According to ML-r²SCAN, tetragonal ZnAs2 (space group #92) has a maximum longitudinal g coefficient of 0 mV m/N.

According to ML-r²SCAN, BaCu3Zr4O12 (space group Pm) has a maximum longitudinal g coefficient of 8 mV m/N.

At the ML-r²SCAN+U and HSE06 level, Mg2FeNbS6 (space group R3) shows a maximum longitudinal g coefficient of 52 mV m/N.

At the ML-r²SCAN level, hexagonal KMgBe3F9 (space group #188) shows a maximum longitudinal g coefficient of 22 mV m/N.

According to ML-r²SCAN, tetragonal NdAlTeO6 (space group #102) has a maximum longitudinal g coefficient of 26 mV m/N.

At the ML-r²SCAN+rVV10 and r²SCAN level, In7AlSb8 (space group Amm2) shows a maximum longitudinal g coefficient of 15 mV m/N.

At the ML-r²SCAN and HSE06 level, hexagonal Na6SnS4 (space group #186) shows a maximum longitudinal g coefficient of 147 mV m/N.

At the ML-r²SCAN level, triclinic Ba2P6O11 (space group #1) shows a maximum longitudinal g coefficient of 170 mV m/N.

According to ML-r²SCAN, orthorhombic Ac4O4Se3 (space group #38) has a maximum longitudinal g coefficient of 165 mV m/N.

According to ML-r²SCAN, tetragonal Au2HgSiS4 (space group #121) has a maximum longitudinal g coefficient of 92 mV m/N.

At the ML-r²SCAN+rVV10 and r²SCAN level, rhombohedral AgScS2 (space group #160) shows a maximum longitudinal g coefficient of 86 mV m/N.

At the ML-r²SCAN level, orthorhombic BeSc2TiO6 (space group #26) shows a maximum longitudinal g coefficient of 36 mV m/N.